Surrogate-model predictions

| Formula | Symmetry | Case | Functional | Remark | Result |
|---|---|---|---|---|---|
| silicon | - | Cr_Si-Zn_Si pair | ML-estimated HSE06 | - | complex binding energy with E_F at the valence band's top 1.41 eV |
| baddeleyite-type HfO2 | - | complex of the Lu_Hf substitutional defect and Ag on the Hf sublattice at nearest-neighbour separation | ML-HSE06 | - | binding energy (positive if they attract) (Fermi level at the conduction band's bottom) -0.49 eV |
| zircon-type ZrSiO4 | - | Cl atom at an interstitial site beside substitutional Ca on the Si sublattice | ML-predicted HSE06 | shallow levels aren't counted | (-2/-3) level measured from the valence band maximum 4.81 eV |
| wurtzite GaN | - | nearest-neighbor pair of substitutional K on the Ga sublattice and B at a Ga site | ML-HSE06 | - | binding energy (positive if they attract) (B_Ga(0) + K_Ga(-2) → B_Ga–K_Ga(-2)) 0.77 eV |
| α-quartz GeO2 | - | nearest-neighbour configuration of S on the O sublattice and one As atom in place of a host Ge atom | ML-predicted HSE06 | - | neutral complex dissociation energy 0.92 eV |
| zinc-blende GaP | F-43m | As on Ga's site next to Se on P's site | ML-predicted HSE06 | - | binding energy (positive if they attract) (between neutral defects) 0.57 eV |
| ZrN | Fm-3m | Pt_Zr + V_Zr complex, rock-salt | ML-estimated r2SCAN | - | migration barrier 3.66 eV |
| Hf0.5Zr0.5O2 in hafnia's polar orthorhombic form, with Hf and Zr in alternate (001) planes | - | Na on Hf's site next to Ta on Zr's site | ML-predicted HSE06 | - | energy gain upon Na_Hf(-3) + Ta_Zr(-1) → Na_Hf–Ta_Zr(-4) -0.2 eV |
| monoclinic ZrO2 | - | Ga on O's site next to Mo on Zr's site | estimated HSE06 | - | pair binding energy at total charge -1 1.2 eV |
| hexagonal La2O3 | - | Cu on La's site next to Ga on La's site | ML-estimated HSE06 | - | binding energy when E_F lies at the conduction band's bottom -0.18 eV |
| 4H-SiC | - | Sn at a site normally held by Si paired with the Zn_C substitutional defect at nearest-neighbour distance | ML-estimated HSE06 | shallow levels aren't counted | +2/+1 charge-state transition energy above the VBM 0.12 eV |
| fluorite CeO2 | - | Ga_O-Cr_i pair | ML-HSE06 | shallow levels aren't counted | transition level above valence band (+2/+1) 2.29 eV |
| tetragonal SrTiO3 | - | As occupying one Ti site and a single Si atom replacing Sr side by side | ML-estimated HSE06 | - | binding energy associated with As_Ti(+1) + Si_Sr(+2) → As_Ti–Si_Sr(+3) 0.21 eV |
| rutile TiO2 | - | diffusing Fe interstitials with charge +3 | ML-predicted r2SCAN | - | energy barrier for diffusion (excluding formation) 1.05 eV |
| alpha-Al2O3 | R-3c | Ag on the Al site paired with N substituting for O | estimated HSE06 | shallow levels aren't counted | E(+3/+2) − E_VBM 0.74 eV |
| bulk 2H-WS2 | - | C on S's site next to Mn on W's site | surrogate HSE06 | shallow levels aren't counted | ε(0/-1) − E_V 0.71 eV |
| 2H-AlN | - | complex of the Mn_Al substitutional defect and substitutional C on the N site at nearest-neighbour separation | ML-HSE06 | - | binding energy (positive if they attract) (Fermi level at mid-gap) 0.2 eV |
| germanium | - | In on the Ge site next to Zn on the Ge site | estimated HSE06 | shallow levels aren't counted | transition level above valence band (-1/-2) 0.33 eV |
| cubic BAs | F-43m | Y_B-Mn_i pair | ML-HSE06 | - | binding energy of the neutral pair 0.25 eV |
| beta-Ga2O3 | C2/m | interstitial Co beside Ti in place of one Ga atom | ML-predicted HSE06 | - | E_B (neutral) 0 eV |
| InGaZnO4 | P2/m | Al at a Ga site next to a Ga atom occupying an In site, an ordered alloy | surrogate HSE06 | - | binding energy of the 0 complex -0.01 eV |
| ZnTe | F-43m | As_Zn bound to a nearest-neighbour Zn vacancy, q = -2, zinc-blende | estimated HSE06 | - | long-range migration barrier 1.72 eV |
| wurtzite ZnO | P63mc | C on O's site next to Na on Zn's site | estimated HSE06 | - | binding energy at E_F = the conduction band's bottom -0.74 eV |
| zinc-blende InP | - | Li at an In site next to substitutional Na on the In sublattice | ML-HSE06 | - | stabilization energy of the pair in Li_In(-1) + Na_In(0) → Li_In–Na_In(-1) 0.83 eV |